NdNi2Si2 (I4/mmm)
functional: ML-r²SCAN
ν: 0.271

MoNi5Ba4P4O22 (No. 174)
functional: ML-r2SCAN+U
ν: 0.301

Sr2CaPd4Ni3 intermetallic (No. 1)
functional: ML-r²SCAN
ν: 0.332

MoRh4Ni (Immm)
functional: ML-r²SCAN
ν: 0.288

ordered Mg0.75Zn0.25Ga3 (No. 123)
functional: ML-r²SCAN
ν: 0.417

SnGa4Sb2Te (No. 121)
functional: ML-r2SCAN+rVV10
ν: 0.247

LaEr3S6 (lanthanum erbium sulfide) (No. 11)
functional: ML-r²SCAN
ν: 0.295

BiCuO5Sb (No. 2)
functional: ML-r²SCAN
ν: 0.268

TaNi4Pd intermetallic (No. 216)
functional: ML-r²SCAN
ν: 0.288

Y4Co3IrPt5 intermetallic (No. 38)
functional: ML-r²SCAN
ν: 0.337

Tm3CaGe8B8 (No. 123)
functional: ML-r²SCAN
ν: 0.223

KScMn(CN)6 (P-1)
functional: ML-r²SCAN
ν: 0.296

Sr6Sb3O2 (No. 139)
functional: ML-r2SCAN+rVV10
ν: 0.304

RaGe4Pb3O8 (Pmmm)
functional: ML-r²SCAN
ν: 0.273

NbTm4Be6 intermetallic (No. 65)
functional: ML-r²SCAN
ν: 0.217

BaMnGe (barium manganese germanide) (No. 129)
functional: ML-r2SCAN+rVV10
ν: 0.212

InCuAsO (No. 186)
functional: ML-r²SCAN
ν: 0.373

Nd3TcO7 (neodymium technetium oxide) (No. 38)
functional: ML-r2SCAN+U
ν: 0.292

Sc5In4Co4Ag4 intermetallic (No. 217)
functional: ML-r²SCAN
ν: 0.313

CaTiSn2O7 (calcium titanium tin oxide) (No. 5)
functional: ML-r²SCAN
ν: 0.342

PbIrAsO6 (P-31c)
functional: ML-r2SCAN+U
ν: 0.316

TiMn2Re4TcC5 (P4/nmm)
functional: ML-r²SCAN
ν: 0.231

Ba5Al2Ir2Rh intermetallic (No. 187)
functional: ML-r²SCAN
ν: 0.373

Al2In3Be2Si2N9 (No. 33)
functional: ML-r²SCAN
ν: 0.257

Ba5InBi4 intermetallic (No. 12)
functional: ML-r²SCAN
ν: 0.277

MgBa2SbN (No. 123)
functional: ML-r²SCAN
ν: 0.223

Ca4ScHf3Se8 (calcium scandium hafnium selenide) (No. 166)
functional: ML-r²SCAN
ν: 0.258

Ta3ZnC2 (tantalum zinc carbide) (No. 194)
functional: ML-r²SCAN
ν: 0.246

Pt12MoSi3 (platinum molybdenum silicide) (No. 47)
functional: ML-r²SCAN
ν: 0.377

ordered Sr0.5Ca0.5Au (No. 123)
functional: ML-r²SCAN
ν: 0.316

MgScTiIr (F-43m)
functional: ML-r²SCAN
ν: 0.305

ErAlIn2 intermetallic (No. 55)
functional: ML-r²SCAN
ν: 0.242